Machine-learning estimates for possibly hypothetical materials

ML-r2SCAN+rVV10 gives double-layer Ga2AsI2 (remark: this method failed a lab check) a work of adhesion of 0.22 J/m2.
ML-r2SCAN with hybrid band edges predicts that the GaN/a-Nb0.6In0.4O2.1 interface (remark: a learned potential made the glass; this method failed a lab check) has an electron tunneling barrier of 0.5 eV.
ML-r2SCAN meta-GGA predicts that the Mo host with Ru solute at T = 700 K has a free energy of solute segregation to grain boundaries of -0.9 eV.
ML-r2SCAN+rVV10 predicts that K(110) on BiOCl(001) (matlockite structure) (remark: this method failed a lab check) has an interfacial work of separation of 0.5 J/m2.